Neural-network predictions for real and hypothetical materials (not simulated directly)

We ran ML-r²SCAN with HSE06 band edges on N incorporated on the O sublattice (N_{O}) in RaMo4O8(AsO4)2 [I-42m, No. 121] (growth conditions most conducive to defect formation) (remark: further charges may be stable) and found that its formation energy with Fermi level in mid gap is 2.77 eV. When the (100) surface of BiGeTaO6 [Cm, No. 8] is calculated with ML-r2SCAN, the surface energy is 0.78 J/m2. When Mg incorporated on the In sublattice (Mg_{In}) in ordered CuIn0.5Al0.5S2 [I-4, No. 82] is calculated with ML-HSE06 (remark: further charges may be stable), the transition level above valence band (0/-1) is 0.12 eV. When the interface of GaAs1−xPx (x = 0.125) with GaAs1−xPx (x = 0.4375) on GaP(001) is calculated with ML-HSE06 + spin-orbit coupling (remark: this method failed a lab check), the electron barrier from the first layer into the second is 0.04 eV. We ran ML-HSE06 + spin-orbit coupling on the interface of AlAs1−xPx (x = 0.0625) with In0.75Ga0.25As0.3125P0.6875 on GaAs(001) (remark: this method failed a lab check) and found that its electron barrier from the first layer into the second is -0.33 eV. We ran ML-r2SCAN on NbMoSn2 [P-1] and found that its predicted band gap is 0.00 eV. When Si0.74Y0.26 glass is calculated with ML-r2SCAN (remark: a learned potential made the glass), the formation energy is -0.20 eV/atom. We ran ML-HSE06 with spin-orbit coupling where it matters, averaged at 300 K, over all directions on ordered SnSe0.5S1.5 [Pmn21, No. 31] and found that its mean hole mass in HSE06 is 0.92 mₑ. We ran ML-HSE06 + spin-orbit coupling on the interface of In0.8125Ga0.1875As0.3125P0.6875 with CdS1−xSex (x = 0.375) on InP(001) (remark: this method failed a lab check) and found that its electron barrier from the first layer into the second is -0.15 eV. When a bilayer of ZrTe3 is calculated with ML-r²SCAN+rVV10 (remark: this method failed a lab check), the work of separation is 0.376 J/m². We ran ML-r2SCAN on TiGa3 on diamond(111) and found that its interface energy is 3.04 J/m². We ran ML-r²SCAN+rVV10 on Fm-3m PbS(100) on P-3m1 MgI2(0001) (remark: this method failed a lab check) and found that its work of separation is 0.27 J/m². When Al0.81Ti0.19O1.59 glass is calculated with ML-r²SCAN+rVV10 (remark: a learned potential made the glass), the formation energy is -3.25 eV/atom. When the (10-2) surface of Ti7B3 [P2/m] is calculated with ML-r2SCAN, the adsorption energy of S by r2SCAN is -3.88 eV. When Ca2Pd2P2B [C2/m, No. 12] is calculated with ML-r²SCAN, quasi-harmonic to first order, the mean linear thermal expansion at 300 K by r2SCAN is 13.3 10⁻⁶/K. We ran ML-r2SCAN on CsAuF4 [Immm, No. 71] (remark: without LO-TO splitting) and found that its top optical phonon is 585 cm-1. When Sb incorporated on the Ge sublattice (Sb_{Ge}) in Ge3WN4 [P63, No. 173] is calculated with ML-r²SCAN with HSE06 band edges (remark: further charges may be stable), the transition level above valence band (+1/0) is 1.45 eV. We ran ML-r²SCANh on HfRhSb [P4/nmm, No. 129] and found that its predicted band gap is 0.00 eV. We ran ML-r2SCAN on Y6ScCuSe9 [P4/mmm, No. 123] and found that its shear modulus is 39.6 GPa. We ran ML-r2SCAN on aluminum tellurium oxynitride glass (Al0.54Te0.46O0.92N0.54) (remark: a learned potential made the glass) and found that its predicted gap with tail states is 2.02 eV. When Zr0.46Ti0.3Si0.24Ox glass is calculated with ML-r²SCAN with HSE06's shift (remark: a learned potential made the glass; this method failed a lab check), the predicted Tauc gap is 4.43 eV. When the (10-10) surface of Ag3Sc3HfSe8 [R-3m, No. 166] (from the bulk band edges) is calculated with ML-r2SCAN, the ionization energy is 5.58 eV. When GaSiS3 [P1, No. 1] (at a temperature of 300 K) is calculated with ML-r²SCAN+rVV10, the isotopically pure lattice thermal conductivity is 3.7 W/(m K). When amorphous Ge79W15In6 oxide is calculated with ML-r2SCAN (remark: a learned potential made the glass), the static dielectric constant is 6.65. We ran ML-r2SCAN on the VRh3/Ga2AsP(110) interface and found that its interface energy is 0.27 J/m². We ran ML-r2SCAN on the (111) surface of La5Rh3Ga2 [I213, No. 199] and found that its work function is 2.76 eV. We ran ML-HSE06 on a missing P atom (v_{P}) in AgSc2O2(PO4) [P21, No. 4] (remark: further charges may be stable) and found that its transition level above valence band (0/-1) is 1.28 eV. We ran ML-r²SCAN+rVV10 with HSE06 band edges on Te incorporated on the Sb sublattice (Te_{Sb}) in Sb2S3 [C2/m, No. 12] (growth conditions most conducive to defect formation) (remark: further charges may be stable) and found that its formation energy with Fermi level in mid gap is 0.49 eV. When a neutral missing I atom (v_{I}) in Rb4MgI6 [P4/mnc, No. 128] (in the iodine-rich limit) is calculated with ML-r²SCAN+rVV10, the defect formation energy is 3.25 eV. When amorphous Al48Zr23Ba15Si14 oxide is calculated with ML-r²SCAN+rVV10 (remark: a learned potential made the glass), the Young's modulus is 94 GPa. We ran ML-r2SCAN on largely disordered TiPd on amorphous Al2O3 with 4.5 O/nm² between them (remark: a learned potential made the glass; this method failed a lab check) and found that its effective work function is 4.15 eV. When a neutral Cl vacancy in SrHCl [P4/nmm] (Cl-rich) is calculated with ML-r²SCAN+rVV10, the defect formation energy is 4.74 eV.